Surrogate-model predictions

MnIr (101) on a CoPt (101) substrate was studied in ML-predicted r2SCAN+rVV10, where its work of separation equals 4.57 J/m².